The ML-estimated melting point of LaSi4Al8 (room temperature) is 1076 K.